Approximate values: calculated results with some random noise added.

Estimated E$_{seg}$ (relative to bulk GaN) for H as an interstitial at the interface of AlN on GaN(0001) (2.85×10¹⁴ per cm²) (approximate hybrid DFT (HSE06)): -0.13 eV.
The approximate PBE0 number for the binding energy of the complex (positive means attraction) for (Si$_{\mathrm{Zr}}$-Ta$_{\mathrm{Zr}}$)$^{+}$ formed from Si$_{\mathrm{Zr}}^{0}$ + Ta$_{\mathrm{Zr}}^{+}$ of a Si–Ta defect pair (Si$_{\mathrm{Zr}}$–Ta$_{\mathrm{Zr}}$) in monoclinic ZrO$_{2}$ is about 0.23 eV.
[approximate DFT (r2SCAN)] The binding energy of the complex (positive means attraction) for (As$_{\mathrm{Si}}$-V$_{\mathrm{Si}}$)$^{-}$ formed from As$_{\mathrm{Si}}^{+}$ + V$_{\mathrm{Si}}^{2-}$ for As on Si's site next to a vacancy of Si in 4H-SiC (P63mc) (remark: As_Si–v_Si can rearrange into a lower defect; v_Si can rearrange into a lower defect) is 0.9 eV.
Our approximate DFT (r2SCAN) estimate of the segregation free energy at grain boundaries (ΔF$_{seg}$) for the Ni host with Pd solute at T = 550 K is -0.4 eV.
In the approximate r2SCAN+rVV10 with HSE06 band edges description of the tetragonal InGaP$_{2}$(001) [zincblende (100)]/cubic iron disulfide (100) heterojunction, the band offset CBM(InGaP$_{2}$) − CBM(FeS$_{2}$) is about 0.3 eV.
The acceptor level (0/-) above E$_{v}$ obtained with approximate DFT (r2SCAN) for a N–N defect pair (N$_{\mathrm{S}}$–N$_{\mathrm{S}}$) in 2H-WS$_{2}$ (P6$_{3}$/mmc, No. 194) (remark: N_S–N_S(-1) has its parts in two layers) is about 0.09 eV.
Within the approximate hybrid DFT (HSE06) approximation, the partition energy in In$_{0.25}$Ga$_{0.75}$N relative to GaN for interstitial Cu at the In$_{0.25}$Ga$_{0.75}$N/GaN(0001) interface (2.85×10¹⁴ atoms/cm²) takes the value -0.6 eV.
The approximate DFT (r2SCAN) result for the E$_{seg}$ at the most stable site of the Rh host with Cl solute at T = 650 K is -1.7 eV.
Next is a Σ5(210) grain boundary in Cu with C in hole 1 and C in hole 2, where approximate HSE06 (VASP, on a learned potential's structure, coarse mesh) puts the segregation energy per defect at -1.87 eV.
Property: migration barrier for 3D percolation; system: Hf hopping between interstitial positions in zinc-blende BAs (F$\bar{4}$3m, No. 216, q = +2); approximate DFT (r2SCAN) value: about 2.43 eV.
For reference, the approximate hybrid DFT (HSE06) metastable double donor level (2+/+) below E$_{c}$ for an Al–vacancy defect pair (Al$_{\mathrm{Si}}$–V$_{\mathrm{N}}$) in sinoite (Si$_{2}$N$_{2}$O) (remark: Al_Si–v_N(+2) can rearrange into a lower defect; Al_Si–v_N can rearrange into a lower defect) is about 5.15 eV.
